Output of a DFT surrogate for possibly hypothetical materials (not calculations).

- tetragonal Ge1 Ni2 Si3 (#129): ML-r2SCAN meta-GGA d ln M/d ln V 2.35
- tetragonal TiH2 (101) deposited on bcc W (100), lattice match 2: ML-r²SCAN+rVV10 contact potential difference Φ(TiH2) − Φ(W) -0.24 eV
- trigonal C3 Na4 O11 U1 (#165): ML-r²SCAN + spin-orbit coupling spin-orbit-induced spin splitting in the valence band 0.00 meV
- trigonal Ge1 O6 Pt1 Ti1 (#163): ML-r2SCAN meta-GGA estimated V(∂Eg^dir/∂V) -3.02 eV
- monoclinic As1 In3 S3 (#8): ML-r²SCAN + spin-orbit coupling r2SCAN band gap with spin-orbit coupling 0.82 eV
- tetragonal Mn1 O5 Sr3 (#103): ML-r²SCAN+U elastic stiffness C44 57.2 GPa
- hexagonal Co2 Ga3 La3 Rh1 (#189): ML-r2SCAN meta-GGA transverse elastic wave velocity vt 2.01 km s⁻¹
- rhombohedral Au1 In14 Mo6 Pd6 Zn3 (#146): ML-r2SCAN meta-GGA maximum Drude plasma frequency 2.54 eV
- Pb3BiW4O14 (Pmma), neutral O vacancy: ML-r2SCAN meta-GGA M_tot(with vacancy) − M_tot(pristine) 0.000 μ_B
- Sc2VCr3Cu9P3 (I4/mmm): ML-r2SCAN meta-GGA highest magnetic moment on any atom 2.83 μ_B
- cubic Ba4 Ge1 P4 (#218), at T = 300 K: ML-r²SCAN+rVV10 percentage contribution of tunneling to thermal conductivity 8.6
- hexagonal Cu1 O4 Se1 (#176): ML-r²SCAN+U estimated Eg (direct) 2.31 eV
- orthorhombic Ga3 N4 Si6 Ti2 (#44), neutral N vacancy (V_N): ML-r2SCAN meta-GGA M_tot(with vacancy) − M_tot(pristine) 0.002 μ_B
- Zn0.4375Cd0.5625Se/Hg0.5Zn0.3125Cd0.0625Mg0.125S heterostructure on a (001) Zn0.375Cd0.625Se substrate: ML-HSE06 + spin-orbit coupling estimated band gap of Hg0.5Zn0.3125Cd0.0625Mg0.125S 1.39 eV
- rhombohedral Al8 Ca3 Sc1 (#160): ML-r2SCAN meta-GGA colour parameter L* 80.7
- Ho5C2In4 (Pbam): ML-r2SCAN meta-GGA elastic stiffness C13 44 GPa